Rough figures, taken from calculations and perturbed at random

{"formula": "zinc-blende Si0.5Ge0.5", "case": "V(Si)-B(Ge) pair, an ordered alloy", "xc": "approximate HSE06", "(−/2−) level's depth below the conduction band minimum [eV]": 0.56}
{"formula": "tetragonal TiSrO3", "sg": "I4/mcm", "case": "V(O)-Fe(Ti) pair", "xc": "approximate HSE06", "remark": "sensitive to the host's soft mode; the perfect host can distort, which the reference lacks", "(3+/2+) level's depth below the conduction band minimum [eV]": 3.23}